Surrogate-model predictions

{"formula": "Pnma TiSi (210) on top of P2/c ScNbO4 (110)", "xc": "estimated r2SCAN+rVV10", "remark": "this method failed a lab check: work of separation", "W_sep [J/m²]": 0.9}
{"formula": "Pm-3m Ti3InN (100) on top of Pbam PbZrO3 (001)", "xc": "estimated r2SCAN+rVV10", "remark": "this method failed a lab check: work of separation", "W_sep [J/m²]": 3.1}
{"formula": "Pd (111) coating on SiC (110) (zinc blende type)", "xc": "estimated r2SCAN+rVV10", "remark": "this method failed its lab check", "W_sep [J/m²]": 3.8}
{"formula": "Fm-3m Cs2TeCl6 (110) on top of Fm-3m CaF2 (110)", "xc": "estimated r2SCAN+rVV10", "W_sep [J/m²]": 0.2}
{"formula": "C2/m Nb2Se(100) on P-3m1 Ti2O(01-11)", "xc": "estimated r2SCAN+rVV10", "W_sep [J/m²]": 2.4}
{"formula": "Pbcn W2C (010) on top of P6_3/mmc Ta3AlC2 (0001)", "xc": "estimated r2SCAN+rVV10", "W_sep [J/m²]": 5.7}
{"formula": "P6_3/mmc Hf2S (0001) on top of P-62m Pd2Ge (10-10)", "xc": "estimated r2SCAN+rVV10", "W_sep [J/m²]": 4.2}
{"formula": "Fm-3m AgCl (100) on top of R3m KBrO3 (11-20)", "xc": "estimated r2SCAN+rVV10", "W_sep [J/m²]": 0.4}
{"formula": "Pm-3m YB6 (111) on top of P-3m1 MgCl2 (0001)", "xc": "estimated r2SCAN+rVV10", "remark": "this method failed a lab check: work of separation", "W_sep [J/m²]": 0.2}
{"formula": "Pnma NiSi (011) on top of R-3m MgCN2 (01-12)", "xc": "estimated r2SCAN+rVV10", "remark": "this method failed a lab check: work of separation", "W_sep [J/m²]": 0.9}
{"formula": "Sb (0001) coating on Al-ended 211 MAX-structured Ta2AlC (0001)", "xc": "estimated r2SCAN+rVV10", "remark": "this method has passed no lab check, and failed one on pairs that react", "W_sep [J/m²]": 1.1}
{"formula": "Pnma TiSi(110) on I41md TaAs(001)", "xc": "estimated r2SCAN+rVV10", "W_sep [J/m²]": 3.9}
{"formula": "Fm-3m Co (110) on top of Im-3m Ir3Ge7 (110)", "xc": "estimated r2SCAN+rVV10", "W_sep [J/m²]": 3.3}
{"formula": "Pm-3m ThTe(110) on Pm-3m Mg3NF3(100)", "xc": "estimated r2SCAN+rVV10", "remark": "this method failed a lab check: work of separation", "W_sep [J/m²]": 0.7}
{"formula": "P63/m Si3N4(10-10) on R-3c AlF3(11-20)", "xc": "estimated r2SCAN+rVV10", "W_sep [J/m²]": 0.7}
{"formula": "P63mc ZnO(10-10) on Pnma Cs2S(001)", "xc": "estimated r2SCAN+rVV10", "W_sep [J/m²]": 0.7}
{"formula": "Fm-3m SnF3 (110) on top of Pna2_1 ZnCl2 (010)", "xc": "estimated r2SCAN+rVV10", "W_sep [J/m²]": 0.3}
{"formula": "Pm-3m FeNi3 (110) on top of C2/m SrBi2O4 (100)", "xc": "estimated r2SCAN+rVV10", "remark": "this method failed a lab check: work of separation", "W_sep [J/m²]": 1.3}
{"formula": "P6/mmm YCu5 (10-10) on top of P-3m1 MgI2 (0001)", "xc": "estimated r2SCAN+rVV10", "remark": "this method failed a lab check: work of separation", "W_sep [J/m²]": 0.3}
{"formula": "P6_3/mmc Ti2GaC (0001) on top of I4/mcm V5Si3 (101)", "xc": "estimated r2SCAN+rVV10", "W_sep [J/m²]": 4.3}
{"formula": "R-3m Ti5Al2C3 (0001) on top of I4_1/amd TiO2 (112)", "xc": "estimated r2SCAN+rVV10", "remark": "this method failed a lab check: work of separation", "W_sep [J/m²]": 2.9}
{"formula": "P-3m1 MgBe2N2 (0001) on top of Pbcm PbO (100)", "xc": "estimated r2SCAN+rVV10", "W_sep [J/m²]": 0.4}
{"formula": "I-42d AgInSe2 (101) on top of Fm-3m NaF (100)", "xc": "estimated r2SCAN+rVV10", "W_sep [J/m²]": 0.2}
{"formula": "K (110) coating on fluorite-structured SrF2 (111)", "xc": "estimated r2SCAN+rVV10", "remark": "this method failed a lab check: a work of adhesion's change between two substrates", "W_sep [J/m²]": 0.3}
{"formula": "R-3 Mo3Te4(11-20) on P4/mmm MnPt(001)", "xc": "estimated r2SCAN+rVV10", "W_sep [J/m²]": 1.7}
{"formula": "Pm-3m LuMg(111) on P4/nmm BiOCl(001)", "xc": "estimated r2SCAN+rVV10", "remark": "this method failed a lab check: work of separation", "W_sep [J/m²]": 0.9}
{"formula": "Pm-3m TiRu (100) on top of R-3m CuCrO2 (01-12)", "xc": "estimated r2SCAN+rVV10", "remark": "this method failed a lab check: work of separation", "W_sep [J/m²]": 3.2}
{"formula": "Fm-3m LaH2(111) on Fm-3m Co2MnSi(111)", "xc": "estimated r2SCAN+rVV10", "W_sep [J/m²]": 3.3}
{"formula": "Bi (0001) coating on C (001) (diamond type)", "xc": "estimated r2SCAN+rVV10", "remark": "this method failed its lab check", "W_sep [J/m²]": 0.7}
{"formula": "Pm-3m VIr3 (100) on top of Fm-3m Na2S (111)", "xc": "estimated r2SCAN+rVV10", "remark": "this method failed a lab check: work of separation", "W_sep [J/m²]": 1.2}
{"formula": "C2/m NbSb2(10-1) on P-3m1 Ag2F(10-10)", "xc": "estimated r2SCAN+rVV10", "W_sep [J/m²]": 1.1}
{"formula": "Ccce AuSn4 (001) on top of Pmn2_1 Cu2ZnSiS4 (110)", "xc": "estimated r2SCAN+rVV10", "remark": "this method failed a lab check: work of separation", "W_sep [J/m²]": 0.4}